ML-r2SCAN predicts that tetragonal La₃GdO₄Br₄ [No. 99] (at 300 kelvin) has a four phonon percent of heat carrying phonons scattering of 9.

ML-r2SCAN+rVV10 predicts that RuBr4 [P21/c] has a density of 5.0 g/cm³.